{"compound": "Rb3TlTe2", "space_group": "Ibam", "system": "Tl on Rb's site", "method": "ML-r²SCAN+rVV10 with HSE06 band edges", "remark": "further charges may be stable", "(+1/0) donor level above the valence band [eV]": 0.41}
{"compound": "Zn3Se2Br2", "space_group": "I213", "system": "Se on Zn's site", "method": "ML-HSE06 hybrid DFT", "remark": "further charges may be stable", "(+1/0) donor level above the valence band [eV]": 0.94}